Surrogate-model predictions

With ML-estimated HSE06, we obtain for the interstitial W atom, q = +2 in ZnTe in F-43m (zinc-blende) a kinetic barrier to long-range diffusion of 1.3 eV.